- YLuO3/SrSnO3 interface, pseudomorphic on Ba0.5Sr0.5Sn0.25Ti0.75O3(001): an ML model of a dielectric-dependent hybrid + spin-orbit coupling (remark: this method failed a lab check) conduction band offset ΔEc (positive if lower in YLuO3) -3.11 eV
- VRh14Zn [P4/mmm]: ML-r2SCAN formation energy from the elements -0.14 eV/atom
- Mg3O2S [Cc], Cl incorporated on the S sublattice (Cl_S): ML-HSE06 (remark: further charges may be stable) (0/1-) level relative to the valence band maximum 4.47 eV
- CaZn3O4 [Cm], La incorporated on the Ca sublattice (La_Ca): ML-HSE06 (remark: further charges may be stable) (1+/0) level relative to the valence band maximum 3.03 eV
- P63/mmc Ti(0001) on Pm-3m BaZrO3(100): ML-r2SCAN+rVV10 (remark: this method failed a lab check) ideal work of separation 2.31 J m⁻²
- Pd3Zn23 [Pm]: ML-r2SCAN estimated band gap 0.00 eV
- Mn4InNi9Ag2Hg6 [R3m]: ML-r2SCAN incompressibility 114 GPa
- lithium scandium tetrafluoride [I4_1/a]: ML-r2SCAN valence-band hole effective mass 9.2 m0